Machine-learning estimates, not calculations

| Crystal | Space group | Case | Method | Binding energy for E_F pinned at the conduction band's bottom [eV] |
|---|---|---|---|---|
| wurtzite ZnO | P63mc | nearest-neighbor pair of a S_O substitution and Al substituting for Zn | ML-HSE06 | -0.33 |